These calculated values have been blurred a little, so none is exact

monoclinic ZrO2, C_O-Hf_Zr complex; approximate HSE06; binding energy (positive if they attract) (Fermi level at mid-gap): 0.02 eV
silicon, Sb atom occupying a Si site beside Bi replacing a Si atom; approximate HSE06; complex binding energy, Bi_Si(0) + Sb_Si(+1) → Bi_Si–Sb_Si(+1): -0.23 eV
crystalline InGaZnO4, with Ga and Zn ordered in rows, Si on Ga's site next to interstitial O; approximate HSE06; energy released by the reaction Si_Ga(+1) + O_i(+1) → Si_Ga–O_i(+2): -0.94 eV
molybdenite (MoS2) in P63/mmc, C on S's site next to P on S's site; approximate HSE06; binding energy (positive if they attract) (between neutral defects): 0.72 eV
wurtzite GaN in P63mc, one N atom in an interstitial position and Ge substituting for Ga on neighbouring sites; approximate HSE06; binding energy, neutral complex from neutral partners: 1.71 eV
wurtzite ZnO in P63mc, Sn_Zn substitutional defect in the first coordination shell of the Al_Zn substitutional defect; approximate HSE06; defect-pair binding energy for Al_Zn(+1) + Sn_Zn(+2) → Al_Zn–Sn_Zn(+3): -0.71 eV
4H-SiC, Sc substituting for Si and Ti on the Si sublattice side by side; approximate HSE06; reaction energy gain for Sc_Si(0) + Ti_Si(0) → Sc_Si–Ti_Si(0): 0.1 eV
zinc-blende CdTe, nearest-neighbour configuration of one H atom in an interstitial position and the Cl-on-Te substitution; approximate HSE06; binding energy (positive if they attract) (Fermi level at mid-gap): -0.1 eV
rutile SnO2 in P42/mnm, nearest-neighbour pair of the Sb-on-Sn substitution and Nb occupying one Sn site; approximate HSE06; binding energy associated with Nb_Sn(+1) + Sb_Sn(+1) + e⁻ → Nb_Sn–Sb_Sn(+1): 0.03 eV
hexagonal GeO2, 1NN complex of a single P atom replacing Ge with Hf substituting for Ge; approximate HSE06; pair binding energy for a Fermi level at mid-gap: 0.11 eV
monoclinic HfO2 in P21/c, complex of C occupying one O site and F on the O sublattice at nearest-neighbour separation; approximate HSE06 (remark: C_O–F_O(+5) may not be converged); defect-pair binding energy for C_O(+4) + F_O(+1) → C_O–F_O(+5): -1.17 eV
cubic CaF2, nearest-neighbor pair of Na on the Ca site and a Na atom occupying a Ca site; approximate HSE06; pair binding energy (Na_Ca(0) + Na_Ca(0) → Na_Ca–Na_Ca(0)): 0.5 eV
alpha-quartz SiO2, carbon atom occupying an oxygen site next to a vacant oxygen site; approximate HSE06 (remark: C_O–v_O(+2) has rearranged away from the named sites; the host may rearrange around C_O–v_O(+2); a lower state of C_O–v_O(+2) may be missing; C_O–v_O(+2) may not be converged); fixed-charge binding energy for C_O(0) + v_O(+2) → C_O–v_O(+2): 1.05 eV
hexagonal La2O3 in P-3m1, Hf substituting for La with a single O vacancy as its nearest neighbour; approximate HSE06; binding energy with the Fermi level at the conduction band's bottom: 0.79 eV
HfZrO4 in Pc, hydrogen atom at an interstitial site beside a strontium atom occupying a hafnium site, an ordered alloy; approximate HSE06; binding energy (positive if they attract) (between neutral defects): 4.36 eV
diamond (C), P_C-Si_C pair; approximate HSE06 (remark: the host may rearrange around P_C–Si_C(-3)); binding energy at E_F = the conduction band's bottom: -0.4 eV
α-Al2O3, yttrium replacing an aluminum atom next to a vacancy on the aluminum site; approximate HSE06 (remark: Y_Al–v_Al can rearrange into a lower defect; v_Al can rearrange into a lower defect); binding energy evaluated at the conduction band's bottom: 0.57 eV
β-Si3N4, Si on N's site next to Ti on Si's site; approximate HSE06; binding energy for all-neutral constituents: 1.29 eV
beta-Ga2O3 in C2/m, Sn_Ga-O_i complex; approximate HSE06 (remark: Sn_Ga–O_i(+1) is lower with its parts further apart); fixed-charge binding energy (q = +1): -0.2 eV
2H-AlN, nearest-neighbor pair of interstitial N and a Hf atom occupying an Al site; approximate HSE06; association energy for Hf_Al(+1) + N_i(+1) → Hf_Al–N_i(+2): -1.02 eV
diamond-cubic Ge, nearest-neighbour configuration of As at a site normally held by Ge and B at a site normally held by Ge; approximate HSE06; binding energy with the Fermi level at the valence band's top: 0.34 eV
bixbyite In2O3, Al on In's site next to Mo on In's site; approximate HSE06; energy lowering upon pairing, Al_In(0) + Mo_In(+2) → Al_In–Mo_In(+2): 0.07 eV
c-BN, extra, interstitial hydrogen atom beside a beryllium atom occupying a boron site; approximate HSE06; charge-neutral pair binding energy: 6.16 eV
bixbyite Sc2O3, Sc monovacancy directly beside an extra H atom between lattice sites; approximate HSE06; binding energy for v_Sc(-1) + H_i(+1) → v_Sc–H_i(0): 1.49 eV